Machine-learning estimates for real and hypothetical materials.

compound & space group & system & functional & remark & result \\
\hline
Al1 Hf5 Ru4 & P4/mmm, no. 123 & - & ML-r²SCAN & - & modulus of elasticity in shear 95 GPa \\
Hf1 N9 Nb3 Rh2 Zr7 & P3̄m1, no. 164 & (0001) surface & ML-r²SCAN & - & E_surf 1.36 J m⁻² \\
B1 C1 P1 Si1 & P3m1, no. 156 & C vacancy & ML-DD-RSH-CAM & further charges may be stable & E(0/-) - E_VBM 1.63 eV \\
amorphous Al0.8Sm0.2O1.5 on 4H-SiC & - & - & ML-r2SCAN with hybrid band edges & a learned potential made the glass; this method failed a lab check; 4f levels left out & conduction-edge offset (barrier for electrons) 0.93 eV \\
Ga4 Hf1 Li1 & C2/m, no. 12 & (101̄) surface & ML-r²SCAN & - & workfunction 3.93 eV \\
Cd1 O16 Pu4 Rb6 & R3, no. 146 & - & ML-r2SCAN+U & - & compression modulus 68 GPa \\
crystalline WZr on amorphous Al2O3 & - & - & ML-r²SCAN & a learned potential made the glass; this method failed a lab check & Φ_m,eff 3.77 eV \\
Ba1 Ca1 F1 N1 & R3m, no. 160 & - & ML-HSE06 & - & optical dielectric constant 4.27 \\
glassy Y₂O₃-doped SiO₂ (7 mol% Y₂O₃) & - & - & ML-HSE06 & a learned potential made the glass & predicted band gap E_g including band-tail states 6.09 eV \\
Ag2 O9 Ti4 & C2/m, no. 12 & (001) surface & ML-r2SCAN+rVV10 & - & VBM depth below vacuum 5.75 eV \\
Ag7 Al1 Ba12 Sr4 & R3, no. 146 & - & ML-r2SCAN+rVV10 & - & modulus of elasticity in shear 7.1 GPa \\
La6MgZn & I4/mmm & - & ML-r²SCAN & - & unscreened plasma frequency 2.60 eV \\
BaSnSi2Te6 & P21 & - & ML-r2SCAN+rVV10 & - & modulus of elasticity in shear 10.8 GPa \\
As1 Si4 Ta1 & C2/c, no. 15 & - & ML-r2SCAN+rVV10 & - & orientation-averaged linear expansion coefficient α(300 K) 6.2 ppm/K \\
amorphous As32Ge14Te54 & - & - & an ML model of a learned potential & - & mass density (ρ) 5.21 g/cm^3 \\
NbRh/InP(001) stack & - & - & ML-r²SCAN & - & interfacial energy 0.01 J m⁻² \\
Cu(111)–quartz-type SiO₂(0001) interface & - & - & ML-r2SCAN+rVV10 with HSE06 band edges & - & electron barrier height 2.65 eV \\
Na2Th(TaO4)2 & P21/c & - & ML-r²SCAN & - & predicted band gap E_g 4.07 eV \\
NaNbO₃/Ba₀.₅Ca₀.₅Sn₀.₇₅Ti₀.₂₅O₃ heterojunction, (001) orientation, at the in-plane lattice constant of BaSn₀.₂₅Ti₀.₇₅O₃ & - & - & an ML model of a dielectric-dependent hybrid + spin-orbit coupling & this method failed a lab check & conduction-band offset (Ba₀.₅Ca₀.₅Sn₀.₇₅Ti₀.₂₅O₃ minus NaNbO₃) 1.24 eV \\
Al1 Br1 O3 Sr2 & P4/nmm, no. 129 & - & ML-r²SCAN & - & modulus of elasticity in shear 35.1 GPa \\
Al8 Fe3 Mo1 & P4/mmm, no. 123 & (110) surface & ML-r²SCAN & - & workfunction 4.42 eV \\
Cs₃ScF₆ (cesium hexafluoroscandate) & C222, no. 21 & - & ML-r2SCAN+U+rVV10 & - & predicted band gap E_g 6.76 eV \\
KTaO₃/PbSnO₃ heterojunction, (001) orientation, at the in-plane lattice constant of LaYO₃ & - & - & an ML model of a dielectric-dependent hybrid + spin-orbit coupling & this method failed a lab check & conduction-band offset (PbSnO₃ minus KTaO₃) -0.17 eV \\
Ag6 Br7 F3 P1 Rb3 & C2/m, no. 12 & - & ML-r2SCAN+rVV10 & - & effective mass of holes 1.07 mₑ \\
LiAlMo₂O₈ (lithium aluminum molybdate) & P1̄, no. 2 & (100) surface, from the bulk band edges & ML-r²SCAN & - & VBM depth below vacuum 8.67 eV \\
K1 O8 S2 Sn1 & C2/m, no. 12 & - & ML-r²SCAN & - & effective mass of holes 8.5 mₑ \\
Bi2 Pt1 Sr4 & I4̄2d, no. 122 & - & ML-r2SCAN+rVV10 & - & conduction-band effective mass 0.71 mₑ \\
NbAl2SbO8 & P-1 & - & ML-r²SCAN & without LO-TO splitting & highest-frequency Γ mode without LO–TO splitting 860 cm^-1 \\
Cd1 In1 Li1 O3 & Cm, no. 8 & (001) surface, from the bulk band edges & ML-HSE06 & - & VBM depth below vacuum 6.34 eV \\
NbS₃ (niobium trisulfide) & P1̄, no. 2 & Bi on the S site & ML-r2SCAN+rVV10 with HSE06 band edges & further charges may be stable & E(+/0) - E_VBM 0.54 eV \\
largely disordered Zn₃Zr/a-Al₂O₃ stack & - & - & ML-r²SCAN & a learned potential made the glass; this method failed a lab check & Φ_m,eff 3.77 eV \\
CuAs₂O₄ (copper(II) metaarsenite) & P4₂/mbc, no. 135 & at T = 300 K & ML-r²SCAN & - & k_L (no isotope scattering) 2.23 W m⁻¹ K⁻¹ \\